Within ML-DFT-r2SCAN, TaCoSn (F-43m, No. 216) is found to have a static k value of 31.